Estimated by a model fitted to DFT

formula & case & functional & binding energy (positive if they attract) (Li_Hf(-3) + O_Hf(-5) → Li_Hf–O_Hf(-8)) [eV] \\
\hline
polar orthorhombic HfO2 & first-neighbour pair formed by the Li_Hf substitutional defect and O on the Hf sublattice & ML-predicted HSE06 & -1.19 \\